Estimated by a model fitted to DFT

surrogate r2SCAN+rVV10 gives a RhSi(111) (P213)/HfIr3(111) (Pm-3m) junction a work of separation of 4.23 J m-2. surrogate r2SCAN+rVV10 predicts that a Ti5Si4(100) (P41212)/BAs(111)B (F-43m) junction (remark: this method failed a lab check: work of separation) has a work of separation of 2.87 J m-2. surrogate r2SCAN+rVV10 predicts that an Al(111) (Fm-3m)/PtGeSe(100) (Pca21) junction (remark: this method failed a lab check: work of separation) has a work of separation of 1.53 J m-2. surrogate r2SCAN+rVV10 gives I4/m Zr5Te4(110) on Pm-3m LuMg(110) a work of separation of 1.59 J m-2. surrogate r2SCAN+rVV10 predicts that a Fe4N(111) (Pm-3m)/LaH2(111) (Fm-3m) junction has a work of separation of 2.15 J m-2. surrogate r2SCAN+rVV10 predicts that a Ti2AlC(0001) (P63/mmc)/CaTiO3(001) (Pnma) junction (remark: this method failed a lab check: work of separation) has a work of separation of 2.72 J m-2. surrogate r2SCAN+rVV10 predicts that C2/m Pt3Si(10-1) on Pnma GeSe(001) (remark: this method failed a lab check: work of separation) has a work of separation of 1.18 J m-2. surrogate r2SCAN+rVV10 gives La(111) in contact with HfSiO4(101) (zircon structure) (remark: this method failed a lab check: a work of adhesion's change between two substrates) a work of separation of 1.89 J m-2. surrogate r2SCAN+rVV10 predicts that a W(110) (Im-3m)/YScO3(001) (Pnma) junction (remark: this method failed a lab check: work of separation) has a work of separation of 2.38 J m-2. surrogate r2SCAN+rVV10 predicts that a Ta2N(0001) (P-31m)/MgTiO3(0001) (R-3) junction (remark: this method failed a lab check: work of separation) has a work of separation of 3.18 J m-2. surrogate r2SCAN+rVV10 predicts that a VRh3(100) (Pm-3m)/CuAlTe2(103) (I-42d) junction (remark: this method failed a lab check: work of separation) has a work of separation of 2.76 J m-2. surrogate r2SCAN+rVV10 gives a CoPt(001) (P4/mmm)/ScAl3N4(010) (Cm) [wurtzite (11-20)] junction (remark: this method failed a lab check: work of separation) a work of separation of 2.33 J m-2.